Predictions of a model fitted to DFT for known or invented materials (not calculations).

ML-r2SCAN predicts that Au2ZnSiSe4 (I-4) (at 300 K) has a median mean free path (MFP) of heat-conducting phonons of 2.22 nm. ML-r2SCAN predicts that TiHfNa8O8 (P-1) (at 300 K) has a median mean free path (MFP) of heat-conducting phonons of 25.5 nm. ML-r²SCAN+rVV10 gives La3Ga3ZrSe8 (R-3m) (at 300 K) a median mean free path (MFP) of heat-conducting phonons of 6.7 nm. ML-r²SCAN+U gives Mg3Nb2MoO9 (P-3m1) (at 300 K) a median mean free path (MFP) of heat-conducting phonons of 46 nm. ML-r2SCAN gives CaBiGaB2O7 (P-3m1) (at 300 K) a median mean free path (MFP) of heat-conducting phonons of 16.4 nm. ML-r²SCAN+rVV10 predicts that ordered CsTe0.75Se0.25 (P2/m) (at 300 K) has a median mean free path (MFP) of heat-conducting phonons of 8.3 nm. ML-r2SCAN gives V4Rb2O11 (C2/m) (at 300 K) a median mean free path (MFP) of heat-conducting phonons of 3.43 nm. ML-r²SCAN+rVV10 gives Mn3Te2Cl4 (Pnnm) (at 300 K) a median mean free path (MFP) of heat-conducting phonons of 13.8 nm. ML-r²SCAN+U predicts that Sr2CoSi2O7 (C2/c) (at 300 K) has a median mean free path (MFP) of heat-conducting phonons of 23.3 nm. ML-r2SCAN gives CaMnGe2O6 (C2/c) (at 300 K) a median mean free path (MFP) of heat-conducting phonons of 23.4 nm. ML-r2SCAN predicts that CaMgSe2 (Pmc21) (at 300 K) has a median mean free path (MFP) of heat-conducting phonons of 16.3 nm. ML-r2SCAN predicts that K2MgC4O8 (Pnma) (at 300 K) has a median mean free path (MFP) of heat-conducting phonons of 7.2 nm.